Estimates, from a fitted model

# ML-estimated volume modulus [gigapascals]; ML-estimated highest optical phonon frequency [cm⁻¹]; ML-estimated thermal conductivity k [W/(m K)]; ML-estimated formation energy [eV per atom]; ML-estimated temperature of fusion [K]
antimony monoiodide 16.9 152 0.92 -0.20 590
AlCrCo 155 370 20.1 -0.28 1700
Zr2InS 113 345 14.2 -1.12 1900
Mn4As3 62 262 2.85 -0.32 1200
CeSi2Sn2 74 350 21.8 -0.43 1300
CrNa0.05Tl0.95O2 [R3m, #160] 106 595 2.66 -1.73 1600
Ca2Fe3PO8 112 963 2.46 -2.46 1600
V0.87Co0.4Mg0.6Sn 101 333 3.16 -0.20 1300
La3DyCr3P10 106 436 2.17 -1.01 1600
NiOs4 345 232 51 0.04 2600
TiV2 138 299 16.1 -0.04 1700
MnRhSi [P-62m, #189] 145 402 10.2 -0.64 1600
Sc0.5Zr0.19F3.81 [Pm-3m, #221] 18.2 762 1.81 -2.74 500
NbNiSi 203 429 11.1 -0.71 2000
ZrGe4Te2Se4 36.8 241 0.79 -0.52 1000
Bi0.89Sb1.11Te3 38.9 153 1.20 -0.13 860